Cu₂Ni₃ in Cmc2₁
functional: ML-r2SCAN+rVV10
cohesive energy: 4.50 eV/atom

Al₃Rh₂Li in P6/mmm
functional: ML-r²SCAN
cohesive energy: 4.61 eV/atom

Ba₂CdB₂Se₆ in C2/m
functional: ML-r2SCAN+rVV10
cohesive energy: 4.26 eV/atom

V₃Bi₂S₆ in P6₃/mcm
functional: ML-r²SCAN
cohesive energy: 4.20 eV/atom

AgSnGe2Te4 in P2/m
functional: ML-r2SCAN+rVV10
cohesive energy: 3.18 eV/atom

CuIr₂La₄ in Pmm2
functional: ML-r²SCAN
cohesive energy: 5.39 eV/atom

YPdSr in F-43m
functional: ML-r²SCAN
cohesive energy: 3.79 eV/atom

Mo₁₂Li₇S₁₆ in P1
functional: ML-r²SCAN
cohesive energy: 4.65 eV/atom